Estimates for ideal, clean interfaces

Compound & Theory & Remark & Work of separation per unit area [J m⁻²] \\
\hline
film of cubic LaPd$_3$(111) on NaCl-type ThSe(100) & surrogate r2SCAN+rVV10 & - & 1.74 \\
Im-3m V(100) on Pm-3m VTc(111) & surrogate r2SCAN+rVV10 & - & 5.94 \\
Pnma MoGe2(100) on Fm-3m KCl(100) & surrogate r2SCAN+rVV10 & this method failed a lab check: work of separation & 0.34 \\
film of tetragonal Nb$_5$Se$_4$(110) on α-Mg$_3$Sb$_2$(10$\bar{1}$1) & surrogate r2SCAN+rVV10 & this method failed a lab check: work of separation & 0.56 \\